Estimates, from a fitted model

Columns: ML-estimated volume per atom [Å³]; ML-estimated shear modulus μ [GPa]; ML-estimated thermal conductivity λ [W m⁻¹ K⁻¹]
KNS = 23 9.1 1.8
ZrNF (zirconium nitride fluoride) (R-3m) = 12.4 81 6.8
NaCdGaS3 = 24 15.1 1.8
GeO9Pr3Sb = 13.5 63 1.7
TeH8C2NF = 10.7 5.9 1.3
LiRb2Te4V = 36 5.5 0.70
HgY1.5Ga0.5Se4 = 26 22.3 0.79
K1.9Na0.1CuP = 26 11.3 1.4
CS2Y6 = 24 42.0 3.8
Zn3H10Ir6N8O8 = 9.1 53 6.0
ClGd3S6Si = 22 30.0 1.0
C4Na2O4Sr = 13.7 18.5 2.3
Sn0.08OsAu3.92 (Fm-3m) = 16.3 38.2 19
Na1.14Mg1.83Al4.74Ge0.0123Si1.2177O12 = 11.5 54 3.2
As2Cu5O10 = 11.9 37.8 3.8
BaFeP = 23 30.7 2.8